Output of a DFT surrogate for known or invented materials

According to ML-GGA-PBEsol, the (100) surface of Na4Mg2Nb3Fe12Pt21 in P4/mmm has a surface energy of 1.69 J m-2.